Surrogate-model predictions

A Ni atom at an interstitial site beside substitutional Si on the N sublattice in hexagonal BN was studied in surrogate HSE06, where its association energy for Si_N(-1) + Ni_i(0) → Si_N–Ni_i(-1) equals 1.29 eV.
A Ga_Hf substitution next to a Li atom at an interstitial site in HfZrO4 (space group Pc) (an ordered alloy) was studied in ML-predicted HSE06 (remark: shallow levels aren't counted), where its ε(+1/0) referenced to the valence band edge equals 0.61 eV.
A complex of a single Al vacancy and one Mn atom in an interstitial position at nearest-neighbour separation in θ-Al2O3 was studied in surrogate HSE06, where its binding energy (positive if they attract) (Fermi level at the valence band's top) equals 2.33 eV.
Within surrogate HSE06, a nearest-neighbor pair of a Fe_i interstitial and Mg at a Si site in β-Si3N4 (remark: shallow levels aren't counted) is found to have a 0/-1 level relative to the VBM of 1.98 eV.
B on C's site next to In on Si's site in 4H-SiC was studied in surrogate HSE06, where its binding energy of the neutral pair equals 1.39 eV.
Mo migration by the interstitial mechanism in InGaAs2 (space group P-4m2) (ordered zinc-blende, charge 0) was studied in ML-estimated r2SCAN, where its hopping barrier for long-range diffusion equals 0.69 eV.
The Hf_Sc substitutional defect immediately neighbouring Mo occupying one Sc site in C-type Sc2O3 was studied in ML-estimated HSE06, where its binding energy for all-neutral constituents equals 0.7 eV.
Within ML-HSE06, the C_O-Re_Hf pair in monoclinic HfO2 is found to have an energy released by the reaction C_O(+4) + Re_Hf(+2) → C_O–Re_Hf(+6) of -1.08 eV.
Within estimated HSE06, Si on the O sublattice as a nearest neighbour of an interstitial Li atom in α-quartz SiO2 (remark: shallow levels aren't counted) is found to have a position of the +4/+3 level above the VBM of 0.1 eV.
Within estimated HSE06, Ag on Zn's site next to Fe on Zn's site in wurtzite ZnO is found to have a reaction energy gain for Ag_Zn(0) + Fe_Zn(+1) → Ag_Zn–Fe_Zn(+1) of 0.37 eV.
F replacing an O atom beside B replacing an Y atom in cubic Y2O3 was studied in ML-HSE06, where its energy gain upon B_Y(+1) + F_O(+1) → B_Y–F_O(+2) equals 0.52 eV.
A single Sn atom replacing Al in the first coordination shell of the H interstitial in wurtzite AlN was studied in surrogate HSE06 (remark: shallow levels aren't counted), where its +2/0 level, VBM-referenced equals 2.44 eV.
Within surrogate HSE06, Cl on P's site next to interstitial Cr in zinc-blende GaP is found to have a binding energy (positive if they attract) (Cl_P(0) + Cr_i(-1) → Cl_P–Cr_i(-1)) of 0.89 eV.
Interstitial iron beside tellurium in place of one silicon atom in silicon was studied in ML-HSE06, where its charge-neutral pair binding energy equals 0.43 eV.
Within estimated HSE06, C substituting for O immediately neighbouring K substituting for La in hexagonal La2O3 is found to have a binding energy in the neutral charge state of 4.99 eV.
The complex formed by a P dopant on an O site and a vanadium interstitial defect in alpha-tin(II) oxide (space group P4/nmm) was studied in surrogate HSE06, where its pairing energy for neutral defects (energy cost of separating the pair) equals 1.47 eV.